Q: What does ML-DFT (r2SCAN) give for Au2 B2 Ni12 Pd1 Y5 [P2_1/m, #11] (remark: probably metallic, and in good metals electrons carry most of the heat)?
A: The minimum lattice thermal conductivity is 0.96 W/(m K).

Q: What does ML-r2SCAN and r2SCAN+rVV10 give for O3 Te1 [P2_1/c, #14]?
A: The birefringence is 0.117.

Q: What does ML-r2SCAN+rVV10 give for Rb3Zn23Cd8NiTe38Rh3 [P-1]?
A: The magnetisation is 0.002 T.

Task: estimate the ML-r2SCAN+rVV10 result for Ag2 Ge1 S2 Te1 [Cmc2_1, #36].
Answer: predicted least direct gap 0.87 eV